1. I41/amd Mg2NF(101) on P63/mmc WS2(0001): ML-r2SCAN+rVV10 interface dipole -0.58 eV